However they are worded, all statements below give machine-learned estimates of the named method's results, not calculations or measurements. Some random noise has been added.

In this work, the interstitial-to-cluster binding energy for the MgV cluster in Ge (Fd-3m) after capturing Li at an interstitial site (remark: all defects neutral) at the ML-HSE06 level is about 1.5 eV.
Our ML-HSE06 estimate of the pair dissociation energy (energy needed to split the neutral pair into isolated neutral defects) for N at a site normally held by Ge and Na occupying one Si site side by side in SiGe, ordered as zinc blende (the real alloy is random) is about 3.2 eV.
When the dopant-decorated vacancy Ga3V in germanium after capturing W at an interstitial site is treated with ML-HSE06, the sequential binding energy (energy with which the preformed neutral cluster holds one further neutral interstitial) is 2.76 eV.
Turning to substitutional Zn on the Ge site and Ti substituting for Ge side by side in Ge, the ML-HSE06 binding energy (drop in energy from two distant neutral defects to one neutral pair) amounts to 0.3 eV.
For the pair binding strength (energy by which the neutral pair lies below its separate neutral constituents) for Co on a host lattice site immediately neighbouring Ta on the Ge sublattice in germanium, the ML-HSE06 value is 2.2 eV.
Modelling H at a site normally held by Ge and substitutional Mg on the Ge site on neighbouring sites in SiGe, ordered as zinc blende (the real alloy is random) with ML-HSE06, one finds that the neutral binding energy (referenced to the two isolated neutral defects, positive if pairing is favoured) is 1.8 eV.
